ML-r2SCAN gives tetragonal Gd$_3$Mg$_2$ScIr$_2$O$_{12}$ (space group P4mm, No. 99) a DOS at the Fermi level of 0.117 per eV per atom. ML-r2SCAN predicts that hexagonal Co$_2$Si$_3$ (space group P6$_3$/mmc, No. 194) has a DOS at the Fermi level of 0.385 per eV per atom. ML-r2SCAN predicts that monoclinic Cu$_2$Ta$_2$O$_5$ (space group P2$_1$/c, No. 14) has a DOS at the Fermi level of 0.103 per eV per atom. ML-PBEsol predicts that tetragonal YTiZnGa$_3$Al$_{10}$ (space group P4mm, No. 99) has a DOS at the Fermi level of 0.365 per eV per atom. ML-r2SCAN predicts that Rh2BiCa7 (space group Cmmm) has a DOS at the Fermi level of 0.429 per eV per atom. ML-r2SCAN predicts that Sr6Ru3In (space group P21/m) has a DOS at the Fermi level of 0.594 per eV per atom. ML-r2SCAN gives Mn3Cu4Al (space group I4/mmm) a DOS at the Fermi level of 0.375 per eV per atom. ML-r2SCAN gives monoclinic Ge$_4$Bi$_{15}$Ir$_{18}$S$_8$ (space group P2, No. 3) a DOS at the Fermi level of 0.249 per eV per atom.